- Cr (Im-3m), dilute Al solute: ML-r²SCAN E_sol relative to the pure solute element -0.40 eV
- KAgZrSeTe2 (Cmcm): ML-r²SCAN estimated band-gap energy 0.13 eV
- monoclinic Cu2CdSiP4 (111) surface (Pc): ML-r²SCAN ionization potential (IP) 4.93 eV
- Sn(100) on YVO4(100) (zircon structure): ML-r²SCAN+rVV10 (remark: this method failed a lab check) interface separation energy 0.45 J/m2
- Pm-3m PdCu3(110) on P63/mmc WS2(0001): ML-r²SCAN+rVV10 with HSE06 band edges (remark: this method failed a lab check) electron injection barrier 0.58 eV
- tetragonal La10GeSbPb4 (100) surface (P4_2/mcm): an ML model of the study of adsorption in HSE06 (starting from r²SCAN's structures) ΔE_O* (HSE06) -3.35 eV
- Sr2RhO4 (I41/acd), Rh and Sr on each other's sites, charge: 0: ML-r²SCAN defect formation energy E_form of a closely spaced antisite pair 4.68 eV
- hexagonal BiVSiO6 (P-6c2): ML-r²SCAN+rVV10 shear elastic modulus 64 GPa
- triclinic CsCu7S4 (P1), neutral Cu vacancy (VCu), Cu-rich growth conditions: ML-r²SCAN formation energy E_f -0.24 eV
- As2MgSiS4 (Pmn21): ML-r²SCAN+rVV10, quasi-harmonic to first order direction-averaged linear expansion coefficient αL(300 K) computed with the r2SCAN functional 11.0 ppm/K
- orthorhombic Al2TiO5 (dialuminium titanium pentaoxide) (Pnma): ML-r²SCAN optical dielectric constant 3.98
- Pd3Al on amorphous ZrO2: ML-r²SCAN (remark: a learned potential made the glass; this method failed a lab check) effective work function (EWF) 4.43 eV